Estimates, from a fitted model

Columns: ML-estimated polycrystalline bulk modulus [GPa]; ML-estimated enthalpy of formation [eV/atom]; ML-estimated Debye temperature [K]; ML-estimated atomic volume [Å^3]
La0.34Ce0.66Co2P2 | 130, -1.03, 451, 15.05
Sn$_{2}$Sc$_{2}$O$_{7}$ (Fd$\bar{3}$m, #227) | 210, -2.85, 606, 11.57
CsAs3 | 12, -0.32, 131, 36.0
Sc$_{2}$Si$_{4}$As$_{6}$C | 69, -0.46, 359, 19.37
Mn$_{2}$Sm$_{2}$O$_{7}$ (Fd$\bar{3}$m, #227) | 200, -2.89, 538, 11.47
Sn$_{0.94}$Sb$_{0.06}$Au | 78, -0.15, 158, 22.4
ZnBaAsCl | 43, -1.52, 260, 25.9
CeAsYb | 57, -1.17, 209, 27.0
Cr$_{2}$TaPO$_{8}$ | 140, -2.62, 555, 11.15
SnAs$_{2}$O$_{7}$ | 66, -1.56, 411, 13.62
CeC | 90, -0.47, 286, 18.91
MnO$_{0.1}$Se$_{1.9}$ | 54, -0.62, 256, 21.6
DyGeLi$_{3}$ | 43, -0.46, 340, 18.56
CoH | 200, 0.01, 612, 6.49
DyMn1.92Zn0.08 (Fd-3m) | 74, -0.11, 284, 18.20
MgTi$_{6}$SiC$_{4}$ | 160, -0.84, 737, 12.47